ML-r²SCAN+rVV10 predicts that Ca18Sn6BiSb3As2 (P-1) has a CB1–CB2 separation of 0.09 eV. ML-r²SCAN+rVV10 gives rhombohedral CsK2TlBr3Cl3 (R-3, No. 148) a CB1–CB2 separation of 3.65 eV. ML-r²SCAN+rVV10 predicts that monoclinic C15H11N3Se3 (Cc, No. 9) has a CB1–CB2 separation of 0.00 eV. ML-r²SCAN+rVV10 predicts that trigonal SrBe2BiSb (P3m1, No. 156) has a CB1–CB2 separation of 0.89 eV. ML-r2SCAN gives Sr3MoO6 (R-3) a CB1–CB2 separation of 0.10 eV. ML-r²SCAN+rVV10 gives tetragonal Sr3AsBrCl2 (P4/mmm, No. 123) a CB1–CB2 separation of 0.01 eV. ML-r2SCAN predicts that rhombohedral SrGa2O(BO3)2 (R32, No. 155) has a CB1–CB2 separation of 2.21 eV. ML-r2SCAN predicts that PbBrO2 (P-1) has a CB1–CB2 separation of 1.57 eV. ML-r2SCAN predicts that orthorhombic LaZn3Sb3 (Pnma, No. 62) has a CB1–CB2 separation of 0.06 eV. ML-r2SCAN gives tetragonal ZnSr(CN)4 (P42/mcm, No. 132) a CB1–CB2 separation of 0.01 eV. ML-r2SCAN gives Ag4Al3Ge3O12Br (P-43n) a CB1–CB2 separation of 2.28 eV. ML-r²SCAN+rVV10 predicts that orthorhombic Sr3Al2Te2S4 (Cmmm, No. 65) has a CB1–CB2 separation of 0.38 eV. ML-r²SCAN+rVV10 gives orthorhombic AuSbS2 (Pnma, No. 62) a CB1–CB2 separation of 0.05 eV. ML-r²SCAN+rVV10 predicts that C8H8I2O4S2 (P21/c) has a CB1–CB2 separation of 0.01 eV. ML-r2SCAN gives triclinic La3TaO7 (P-1, No. 2) a CB1–CB2 separation of 0.09 eV. ML-r²SCAN+rVV10 predicts that KIn4Br5 (I4/m) has a CB1–CB2 separation of 0.33 eV. ML-r2SCAN predicts that MgP(BF4)F6 (P21/c) has a CB1–CB2 separation of 0.70 eV. ML-r2SCAN predicts that monoclinic Sc2B4O9 (P21/c, No. 14) has a CB1–CB2 separation of 0.01 eV. ML-r²SCAN+rVV10 gives cubic perovskite BaZrS3 a CB1–CB2 separation of 0.04 eV. ML-r2SCAN gives monoclinic NaTiO(SbO4) (P21/c, No. 14) a CB1–CB2 separation of 0.11 eV. ML-r²SCAN+rVV10 predicts that CsRb2AgCl4 (Cmcm) has a CB1–CB2 separation of 0.66 eV. ML-r2SCAN gives orthorhombic KBC4O8 (Cmcm, No. 63) a CB1–CB2 separation of 0.00 eV. ML-r2SCAN predicts that orthorhombic ScWN3 (Cmcm, No. 63) has a CB1–CB2 separation of 0.87 eV. ML-r²SCAN+rVV10 gives (C6H8N4)Br2 (C2/m) a CB1–CB2 separation of 0.13 eV.